| formula | symmetry | functional | remark | result |
|---|---|---|---|---|
| non-crystalline titanium boron oxide (Ti0.51B0.49O1.755) | - | ML-r2SCAN+rVV10 | a learned potential made the glass | modulus of elasticity in tension 78 GPa |
| SrCa6Mg9Zn6Ni2 | I41/amd | ML-r²SCAN | - | estimated VBM–CBM gap 0.00 eV |
| Be2B6O11 | P-1 | ML-r²SCAN | - | static dielectric constant ε_0 6.7 |
| ZnTe(001)/OsB2 interface | - | ML-r²SCAN | - | interfacial energy γ 1.87 J/m^2 |